Machine-learning estimates, not calculations

I222 Ag2BaSnS4(100) on R-3m Ba2NF(0001) by ML-r2SCAN+rVV10 => interface separation energy 1.03 J/m²
cubic Si (110) grown on rhombohedral CaCN2 (01-12) by ML-r2SCAN+rVV10 => interface separation energy 1.2 J/m²
Pm-3m LaCd(110) on I-42d AgGaS2(101) by ML-r2SCAN+rVV10 (remark: this method failed a lab check: work of separation) => interface separation energy 1.82 J/m²
Pb (111) bonded to MgWO4 (−111) (wolframite structure) by ML-r2SCAN+rVV10 (remark: this method failed a lab check: a work of adhesion's change between two substrates) => work of interfacial separation per unit area 0.35 J/m²